Q: What does ML-r²SCAN+rVV10 give for amorphous Si69Y19Co12 oxide (remark: a learned potential made the glass)?
A: The ΔE_form is -3.04 eV/atom.

Q: What does ML-r²SCAN+U give for ZnMn3Ti2O9 (P4/mmm)?
A: The total (electronic + ionic) dielectric constant is 26.8.

Task: estimate the ML-r²SCAN with HSE06 band edges result for Zn on V's site in V2Zn2AsO9 (P2/m) (in the growth that favours it most) (remark: further charges may be stable).
Answer: defect formation energy with EF halfway between the VBM and CBM 2.80 eV

Q: What does ML-r2SCAN meta-GGA give for FeCo2Ga on AlGaN2 (0001)?
A: The energy per unit interface area is 2.73 J m-2.

Q: What does ML-r²SCAN, without spin-orbit coupling, over all directions give for Hf2Tb2O7 (Fd-3m)?
A: The conduction-band effective mass is 0.60 m₀.

Task: estimate the ML-r2SCAN meta-GGA result for caesium hexatantalate (I4/m).
Answer: formation energy -2.73 eV/atom

Task: estimate the ML-HSE06 hybrid DFT result for a (10-11)-oriented C12H36AlCl3O6S6 surface (R-3) (from the bulk band edges).
Answer: VBM depth below vacuum 6.59 eV

Q: What does ML-r²SCAN on a learned potential's paths give for diffusion of interstitial Ti in Al3Ti5Zr (P6_3/mcm) (path: the easiest)?
A: The migration energy barrier is 0.27 eV.